Rough figures, taken from calculations and perturbed at random

- 2H-WS₂ in P6₃/mmc, complex of chlorine at the sulfur position and chlorine at the sulfur position: approximate DFT-HSE06 association energy ((Cl_S-Cl_S)[+] formed from Cl_S[0] + Cl_S[+], positive = bound) 0.2 eV
- α-Al2O3 in R-3c, Hf on Al's site next to interstitial H: approximate DFT-HSE06 association energy (neutral defects, positive = bound) 3.6 eV
- monoclinic ZrO₂ in P2₁/c, complex of calcium at the zirconium position and aluminum at the zirconium position: approximate DFT-HSE06 association energy ((Al_Zr-Ca_Zr)[3-] formed from Al_Zr[-] + Ca_Zr[2-], positive = bound) 0.04 eV
- InGaZnO₄ in P2/m, complex of magnesium at the zinc position and a gallium-on-zinc antisite, ordered alloy structure: approximate DFT-HSE06 association energy (neutral defects, positive = bound) 0.04 eV
- wurtzite GaN in P6₃mc, complex of a nitrogen vacancy defect and silicon at the gallium position: approximate DFT-HSE06 association energy ((Si_Ga-Vac_N)[+] formed from Si_Ga[+] + Vac_N[0], positive = bound) -0.62 eV
- wurtzite AlN in P6₃mc, complex of silicon at the aluminum position and boron at the aluminum position: approximate DFT-HSE06 association energy ((B_Al-Si_Al)[+] formed from B_Al[0] + Si_Al[+], positive = bound) -0.18 eV
- c-Si, complex of a substitutional aluminum impurity and a substitutional aluminum impurity: approximate DFT-HSE06 association energy ((Al_Si-Al_Si)[2-] formed from Al_Si[-] + Al_Si[-], positive = bound) -0.69 eV
- rutile GeO2 in P42/mnm, N on O's site next to Si on Ge's site: approximate DFT-HSE06 association energy ((N_O-Si_Ge)[0] formed from N_O[0] + Si_Ge[0], positive = bound) 0.39 eV
- diamond-cubic Ge in Fd3̄m, complex of a substitutional sulfur impurity and a substitutional arsenic impurity: approximate DFT-HSE06 association energy (neutral defects, positive = bound) 1.03 eV
- beta-Ga₂O₃ in C2/m, complex of an interstitial lithium atom and carbon at the oxygen position: approximate DFT-HSE06 association energy (Fermi energy at the conduction band edge, positive = bound) 1.11 eV
- alpha-quartz SiO2 in P3221, C on Si's site next to interstitial K: approximate DFT-HSE06 association energy ((C_Si-Kᵢ)[0] formed from C_Si[0] + Kᵢ[0], positive = bound) 2.12 eV
- 4H-SiC, complex of an interstitial hydrogen atom and a carbon vacancy defect: approximate DFT-HSE06 association energy ((Vac_C-Hᵢ)[+] formed from Vac_C[0] + Hᵢ[+], positive = bound) 2.31 eV